Surrogate-model predictions for real and hypothetical materials:

Fm-3m Al(110) on I4/m CsAgO(110) by ML-r²SCAN+rVV10 with HSE06 band edges (remark: this method failed a lab check) -> electron barrier 0.36 eV
ML gallium selenide on a titanium nitride (100) electrode by ML-r²SCAN+rVV10 -> unrelaxed work of separation 0.59 J/m²
niobium iron antimonide half-Heusler, substitutional Mn impurity at the Sb site by ML-r²SCAN with HSE06 band edges (remark: further charges may be stable) -> transition level above valence band (+1/0) 0.40 eV
a-Sn0.66Ge0.18In0.16O1.92 by ML-r²SCAN+rVV10 (remark: a learned potential made the glass) -> density 6.28 g/cm³
rhombohedral ZnAl [R-3m, rhombohedral], (Zn_Al + Al_Zn) defect complex, charge: 0 by ML-r2SCAN meta-GGA -> energy to exchange two nearby atoms 0.26 eV
RbAgCe2Te4 [Cmcm], at 300 K by ML-r²SCAN+rVV10 -> isotopically pure lattice thermal conductivity 1.19 W/(m K)
amorphous aluminum barium oxynitride (Ba/(Al+Ba) = 0.2, N/(N+O) = 0.41) by ML-r2SCAN meta-GGA (remark: a learned potential made the glass) -> static dielectric constant 10.9
monoclinic SrHf(AsO4)2(001) surface [C2/m, monoclinic], from the bulk band edges by ML-HSE06 hybrid DFT -> ionization energy 6.18 eV
selenium in copper at 750 K by ML-r2SCAN meta-GGA -> free energy of segregation to grain boundaries -0.79 eV
tetragonal AlIn2Te12Pd9 [I-42m, tetragonal] by ML-r2SCAN meta-GGA -> plasma frequency 2.22 eV
hexagonal Bi2FeNb3O12(0001) surface [P-62m, hexagonal], from the bulk band edges by ML-r2SCAN meta-GGA -> ionization energy 5.59 eV
tetragonal Y5GeSe4(001) surface [I4/m, tetragonal] by ML-r2SCAN meta-GGA -> work function 2.68 eV
orthorhombic Ag2CaCl4 [Cmmm, orthorhombic] by ML-r²SCAN+rVV10 -> electron effective mass 0.39 electron masses
amorphous HfSiO4 on SiGe3 by ML-r²SCAN with hybrid band edges (remark: a learned potential made the glass; this method failed a lab check) -> electron barrier 3.01 eV
orthorhombic TiO(CO3) [Fdd2, orthorhombic], (011) facet by ML-r²SCAN+rVV10 -> ionization energy 8.15 eV
rhombohedral Na4BaAs2 [R-3m, rhombohedral] by ML-r²SCAN+rVV10 -> bulk modulus 29.2 GPa
ML zirconium nitride chloride on a rhodium ditelluride electrode by ML-r²SCAN+rVV10 with HSE06 band edges (remark: this method failed a lab check) -> electron barrier 0.50 eV
HgIrH2Cl8 [P-1] by ML-r²SCAN+rVV10 -> hole mass 5.0 m_e
film of Hf3Ag on silica by ML-r2SCAN meta-GGA (remark: a learned potential made the glass) -> unrelaxed work of separation 1.94 J/m²
Fe0.5B0.25Co0.15Nb0.1 metallic glass by ML-r2SCAN meta-GGA (remark: a learned potential made the glass) -> density 7.60 g/cm³
GaAsSb (Sb content 93.75%)–In0.5625Al0.4375As0.4375P0.5625 heterointerface (substrate: InAs(001)) by ML-HSE06 with spin–orbit coupling (remark: this method failed a lab check) -> hole barrier from the first layer into the second 0.79 eV
tetragonal elemental tin [I41/amd, tetragonal], isolated Ga solute atom by ML-r2SCAN meta-GGA -> heat of solution from its element 0.26 eV
crystalline Pt3HfN4 on amorphous ZrO2 with 7 O/nm² between them by ML-r2SCAN meta-GGA (remark: a learned potential made the glass) -> unrelaxed work of separation 3.56 J/m²
tetragonal La2RuAgC [P4/mmm, tetragonal] by ML-r2SCAN meta-GGA -> predicted band gap 0.00 eV